Q: What does ML-r²SCAN+rVV10 give for the (310) surface of HgZnMgTe3 (C2221)?
A: The ionization potential (IP) is 5.6 eV.

Q: What does ML-DFT (r2SCAN) give for the (010) surface of K3Sr2Ca2Bi3F20 (Cmmm)?
A: The ionization potential (IP) is 7.0 eV.

Task: estimate the ML-r²SCAN+rVV10 result for Ba2In2SeS4(0001) (P-3m1).
Answer: ionization potential (IP) 5.1 eV

Task: estimate the ML-r²SCAN+rVV10 result for Cs2KPaTe3Pt2(13-3) (Cc).
Answer: ionization potential (IP) 3.1 eV

Q: What does ML-r²SCAN+rVV10 give for the (100) surface of RbEuSbSe3 (P21/c)?
A: The ionization potential (IP) is 2.3 eV.

Q: What does ML-DFT (r2SCAN) give for the (100) face of cerium titanium oxide CeTi2O6 (C2/c)?
A: The ionization potential (IP) is 7.5 eV.

Q: What does ML-r²SCAN+rVV10 give for the (11-1) surface of Fr4Bi2O5 (C2/m)?
A: The ionization potential (IP) is 3.4 eV.

Q: What does ML-DFT (r2SCAN) give for the (100) surface of K2TlSbTe3 (P21/c)?
A: The ionization potential (IP) is 4.3 eV.

Q: What does ML-DFT (r2SCAN) give for the (10-12) surface of LiCaBiBr6 (P-31c)?
A: The ionization potential (IP) is 7.0 eV.

Q: What does ML-r²SCAN+rVV10 give for CdSbTe2Cl(31-2) (C2/m)?
A: The ionization potential (IP) is 5.5 eV.

Task: estimate the ML-DFT (r2SCAN) result for AgCuHgSiS4(100) (Pna21).
Answer: ionization potential (IP) 5.4 eV

Q: What does ML-DFT (r2SCAN) give for the (110) face of yttrium aluminum oxide YAl3O6 (Pmc21)?
A: The ionization potential (IP) is 6.5 eV.

Q: What does ML-DFT (r2SCAN) give for the (501) surface of Rb2TeF6 (I4/m)?
A: The ionization potential (IP) is 6.5 eV.

Q: What does ML-r²SCAN+rVV10 give for Sr3Si4P6(10-1) (P21/m)?
A: The ionization potential (IP) is 3.1 eV.

Task: estimate the ML-DFT (r2SCAN) result for the (110) surface of ScSb (F-43m).
Answer: ionization potential (IP) 5.0 eV

Q: What does ML-DFT (r2SCAN) give for Y2La2Te2Se3S2(011) (P-1)?
A: The ionization potential (IP) is 5.5 eV.

Task: estimate the ML-DFT (r2SCAN) result for ZnSi(BO3)2(11-20) (R-3).
Answer: ionization potential (IP) 7.7 eV

Task: estimate the ML-DFT (r2SCAN) result for SrCd(NO3)2(21-31) (R-3).
Answer: ionization potential (IP) 6.2 eV

Task: estimate the ML-r²SCAN+rVV10 result for the (310) face of silver thallium indium selenide AgTl4In5Se10 (I4/m).
Answer: ionization potential (IP) 5.3 eV

Task: estimate the ML-DFT (r2SCAN) result for C6H14N8NiO2(11-3) (P21/c).
Answer: ionization potential (IP) 4.9 eV

Task: estimate the ML-r²SCAN+rVV10 result for Rb3SbSe3(100) (P213).
Answer: ionization potential (IP) 4.0 eV

Q: What does ML-r²SCAN+rVV10 give for Bi2Se2S(0001) (R-3m)?
A: The ionization potential (IP) is 6.1 eV.

Task: estimate the ML-r²SCAN+rVV10 result for CaAg2SiS4(100) (I-42m).
Answer: ionization potential (IP) 5.7 eV

Task: estimate the ML-DFT (r2SCAN) result for ordered Ge0.5Si0.5O2(201) (C2221).
Answer: ionization potential (IP) 7.9 eV

Task: estimate the ML-DFT (r2SCAN) result for K2SiSe4(001) (C2/m).
Answer: ionization potential (IP) 4.9 eV

Q: What does ML-r²SCAN+rVV10 give for the (11-1) surface of TlV3O8 (P21/m)?
A: The ionization potential (IP) is 7.4 eV.

Q: What does ML-DFT (r2SCAN) give for the (0001) surface of Y3Sc2B5S15 (P63/mcm)?
A: The ionization potential (IP) is 6.6 eV.

Q: What does ML-r²SCAN+rVV10 give for the (3-10) surface of Ba2Ga2Pb3Se9 (P-1)?
A: The ionization potential (IP) is 5.0 eV.

Task: estimate the ML-r²SCAN+U result for the (100) surface of Ca2FeOsO6 (Cm).
Answer: ionization potential (IP) 4.0 eV

Task: estimate the ML-r²SCAN+rVV10 result for the (01-11) face of zinc hafnium titanium nitride Zn2HfTiN4 (P3m1).
Answer: ionization potential (IP) 4.7 eV

Task: estimate the ML-r²SCAN+rVV10 result for the (010) surface of Be4In2As3I5 (P21).
Answer: ionization potential (IP) 5.6 eV

Task: estimate the ML-DFT (r2SCAN) result for B6TeO12(0001) (R-3).
Answer: ionization potential (IP) 7.9 eV